Surrogate-model predictions

monoclinic hafnium oxide, Si_Hf–Be_Hf center by estimated HSE06 hybrid DFT -> binding energy (positive = bound) for (Be_Hf–Si_Hf) (q = +2) formed from Be_Hf (q = +1) + Si_Hf (q = +1) 1.02 eV
monoclinic ZrO2 [P21/c], Li on Zr's site next to P on O's site by estimated HSE06 hybrid DFT -> binding energy (positive = bound) for neutral pair from neutral constituents 6.81 eV
3C-silicon carbide, Naᵢ–O_C center by estimated HSE06 hybrid DFT -> binding energy (positive = bound) for E_F at the VBM -1.01 eV
wurtzite zinc oxide, Znᵢ–Zr_Zn center by ML-predicted HSE06 hybrid DFT -> binding energy (positive = bound) for neutral pair from neutral constituents -0.63 eV
diamond cubic Si [Fd-3m], Ag on Si's site next to interstitial Cu by ML-estimated HSE06 hybrid DFT -> binding energy (positive = bound) for E_F at the VBM 0.45 eV
zinc-blende ZnSe [F4̄3m], Ti_Zn–Sb_Zn center by surrogate HSE06 hybrid DFT -> binding energy (positive = bound) for E_F at the VBM -0.58 eV
sapphire (alumina), Cuᵢ–C_O center by ML-estimated HSE06 hybrid DFT -> binding energy (positive = bound) for (C_O–Cuᵢ) (q = -1) formed from C_O (q = -2) + Cuᵢ (q = +1) 2.42 eV
sphalerite zinc telluride, Cᵢ–Se_Te center by ML-HSE06 hybrid DFT -> binding energy (positive = bound) for (Se_Te–Cᵢ) (q = -1) formed from Se_Te (q = 0) + Cᵢ (q = -1) 0.42 eV
hexagonal gallium nitride, Fᵢ–Ti_Ga center by ML-predicted HSE06 hybrid DFT -> binding energy (positive = bound) for (Ti_Ga–Fᵢ) (q = 0) formed from Ti_Ga (q = +1) + Fᵢ (q = -1) 0.97 eV
wurtzite AlN [P63mc], Ga on Al's site next to interstitial Co by surrogate HSE06 hybrid DFT -> binding energy (positive = bound) for (Ga_Al–Coᵢ) (q = +2) formed from Ga_Al (q = 0) + Coᵢ (q = +2) 0.02 eV
alpha-germanium, Beᵢ–B_Ge center by ML-estimated HSE06 hybrid DFT -> binding energy (positive = bound) for neutral pair from neutral constituents 0.85 eV
low quartz (silica), As_Si–As_O center by ML-estimated HSE06 hybrid DFT -> binding energy (positive = bound) for (As_O–As_Si) (q = 0) formed from As_O (q = -1) + As_Si (q = +1) 3.36 eV
anatase titanium dioxide [I4₁/amd], Nb_Ti–Mn_Ti center by ML-HSE06 hybrid DFT -> binding energy (positive = bound) for neutral pair from neutral constituents 1.47 eV
cubic indium oxide, K_In–Al_In center by ML-HSE06 hybrid DFT -> binding energy (positive = bound) for (Al_In–K_In) (q = -1) formed from Al_In (q = 0) + K_In (q = -1) 0.77 eV
2H-MoS2 [P63/mmc], Br on S's site next to interstitial H by surrogate HSE06 hybrid DFT -> binding energy (positive = bound) for (Br_S–Hᵢ) (q = +2) formed from Br_S (q = +1) + Hᵢ (q = +1) -0.42 eV
cubic yttrium oxide, Hᵢ–Cl_O center by ML-predicted HSE06 hybrid DFT -> binding energy (positive = bound) for neutral pair from neutral constituents 3.79 eV